{"compound": "orthorhombic Ru3ZrS8", "space_group": "Immm", "system": "T = 300 K", "method": "ML-r2SCAN", "isotopically pure lattice thermal conductivity [W/mK]": 14}
{"compound": "amorphous Ca0.37Si0.26S0.37", "method": "ML-r2SCAN+rVV10", "remark": "a learned potential made the glass", "Young's modulus [GPa]": 45}